ML-DD-RSH-CAM gives Li_Ba in BaSi2S5 (space group No. 121) (remark: further charges may be stable) a transition level above valence band (0/-1) of 1.10 eV. ML-DD-RSH-CAM predicts that Li_Sr in SrSnO3 (space group No. 140) (remark: further charges may be stable) has a transition level above valence band (0/-1) of 1.86 eV. ML-r²SCAN with HSE06 band edges gives N_As in Al4InGa4As9 (space group No. 215) (remark: further charges may be stable) a transition level above valence band (0/-1) of 1.64 eV. ML-r²SCAN with HSE06 band edges gives Cr_In in InF3 (space group No. 167) (remark: further charges may be stable) a transition level above valence band (0/-1) of 6.41 eV.